- Mg2AgHgF8 in P-1: ML-r2SCAN atomization energy per atom 3.76 eV atom⁻¹